# Estimates from a network trained on simulations for materials that may not exist

Within ML-HSE06 hybrid DFT, RbPuP₂S₇ (No. 14) is found to have a predicted band gap of 3.06 eV.